Within ML-r²SCAN+rVV10 with HSE06 band edges, cubic NaF(100) deposited on rhombohedral BaSnF6(10-10) is found to have a VBO (NaF relative to BaSnF6) of 2.03 eV.

largely disordered MgSr on an amorphous Al2O3 substrate was studied in ML-r2SCAN meta-GGA (remark: a learned potential made the glass), where its W_sep (unrelaxed) equals 2.70 J m⁻².

Within ML-HSE06+SOC, the In0.1875Al0.125Ga0.6875As/SiGe (Ge fraction 0.8125) heterojunction, (001) orientation, at the in-plane lattice constant of Al0.375Ga0.625P (remark: this method failed a lab check) is found to have a VBO (In0.1875Al0.125Ga0.6875As relative to Si0.1875Ge0.8125) of -0.42 eV.

Within ML-r2SCAN meta-GGA, NaPr2NbO6 (P21/c) is found to have a mh* of 5.5 m₀.

A neutral Sr vacancy in Sr16As8SeS3 (Ama2) (Sr-rich) was studied in ML-r²SCAN+rVV10, where its energy of formation equals 3.51 eV.

Rb3U3Br5O5F2 (Pmmm, orthorhombic) was studied in ML-r²SCAN+U and HSE06, where its ε_inf equals 3.18.

Re in Cu at 500 K was studied in ML-r2SCAN meta-GGA, where its Gibbs energy of GB segregation equals -0.26 eV.

Hf2Ir3Ga (P63/mmc, hexagonal) was studied in ML-r2SCAN meta-GGA, where its ωp equals 3.46 eV.